Surrogate-model predictions

compound	functional	remark	result
Pnma PtSi(101)/R-3m Sb2Te2Se(0001) junction	ML-estimated r2SCAN+rVV10	this method failed a lab check: work of separation	separation work 0.82 J/m²
Im-3m Na(110)/Fm-3m Co(110) junction	ML-estimated r2SCAN+rVV10	-	separation work 1.41 J/m²
P63/mmc GaS(0001)/R-3m Ba2NF(01-12) junction	ML-estimated r2SCAN+rVV10	-	separation work 0.42 J/m²
I41/amd YSi2(001)/P63/mmc Co(0001) junction	ML-estimated r2SCAN+rVV10	-	separation work 3.37 J/m²
I4/mcm Ni2B(110)/Pm-3m LuPd(111) junction	ML-estimated r2SCAN+rVV10	-	separation work 3.75 J/m²
Fm-3m Co2MnGe(100)/Cmmm BiTi8O7(010) junction	ML-estimated r2SCAN+rVV10	-	separation work 2.95 J/m²
P-3m1 HfTe2(0001)/P63/mmc ScTe(10-10) junction	ML-estimated r2SCAN+rVV10	-	separation work 0.24 J/m²
Sb(0001) on PbWO4(001) (scheelite structure)	ML-estimated r2SCAN+rVV10	this method failed a lab check: a work of adhesion's change between two substrates	ideal work of separation (W_sep) 0.31 J/m²
Fm-3m Pt(111) on Fm-3m Na2S(111)	ML-estimated r2SCAN+rVV10	this method failed a lab check: work of separation	separation work 0.75 J/m²
Pm-3m NdZn(110)/P21/m HfS3(001) junction	ML-estimated r2SCAN+rVV10	this method failed a lab check: work of separation	separation work 2.02 J/m²
Fm-3m Ni(110) on Pnma ZrPtGe(100)	ML-estimated r2SCAN+rVV10	-	separation work 4.78 J/m²
P6/mmm HfB2(0001)/I4/mmm TiH2(112) junction	ML-estimated r2SCAN+rVV10	-	separation work 3.35 J/m²